Estimated by a model fitted to DFT

o-HfO₂ (Pca2₁, No. 29), Mn_Hf-N_O complex
functional: ML-HSE06
binding energy of the complex (neutral defects, positive means attraction): 0.89 eV

Cu2O (Pn-3m), Sb migration by the interstitial mechanism, cuprite, charge +3
functional: estimated r²SCAN
migration barrier: 0.82 eV

cubic GaAs, In_Ga-Nb_Ga complex
functional: surrogate HSE06
binding energy of the complex (In_Ga× + Nb_Ga× ⇌ (In_Ga–Nb_Ga)×, positive means attraction): 0.06 eV

hexagonal La2O3 (P-3m1), C on La's site next to Cd on La's site
functional: surrogate HSE06
remark: shallow levels aren't counted
(0/4-) charge transition level above the VBM: 4.13 eV

cubic BAs (F-43m), Li on B's site next to interstitial Co
functional: ML-predicted HSE06
binding energy of the complex (Li_B× + Coᵢ• ⇌ (Li_B–Coᵢ)•, positive means attraction): 0.84 eV

wurtzite GaN, Sb_Ga-V_Ga complex
functional: estimated HSE06
binding energy of the complex (neutral defects, positive means attraction): 5.39 eV

zinc blende ZnSe (F4̄3m, No. 216), Hf_Zn-Niᵢ complex
functional: ML-predicted HSE06
binding energy of the complex (neutral defects, positive means attraction): 0.34 eV

Ge-I, Sb_Ge-Nᵢ complex
functional: estimated HSE06
binding energy of the complex (Sb_Ge• + Nᵢ• ⇌ (Sb_Ge–Nᵢ)••, positive means attraction): -0.05 eV